Rough figures, taken from calculations and perturbed at random.

Modelling Se replacing N at the interface between Al0.25Ga0.75N and the GaN(0001) substrate (2.85×10¹⁴ per cm²) with approximate r2SCAN, one finds that the segregation energy (from the interior of Al0.25Ga0.75N) is -0.2 eV.
At the approximate r2SCAN (VASP, unrelaxed) level, the segregation energy from the bulk for the arsenic dopant replacing silicon at site 6 of atomic plane 4 (coordinated by 4 Si) at the interface between silicon and amorphous Ti0.50Si0.50, wide sample 6 is -0.24 eV.
The approximate PBE0 prediction for the transition level above valence band (+1/0) of a Sr_{Hf} center in ferroelectric orthorhombic HfO2 (remark: the host may rearrange around Sr_Hf(+1)) is 0.66 eV.
Entry for Cc Cu2SiS3(010) on F-43m NbFeSb(110): approximate r2SCAN+rVV10 with HSE06 band edges conduction offset (film less substrate) = 0.48 eV.
If you need the binding energy (positive if they attract) (Ga_Al(0) + Li_Al(-2) → Ga_Al–Li_Al(-2)) for the (Ga_{Al}–Li_{Al}) defect complex in AlN, approximate HSE06 gives about -0.04 eV.
[approximate HSE06] The metastable transition level above valence band (+4/+3) for the (C_{O}–C_{O}) defect complex in α-Al2O3 (remark: C_O–C_O(+4) may not be converged; the host may rearrange around C_O–C_O(+4); a level of C_O–C_O may be missing) is 2.43 eV.
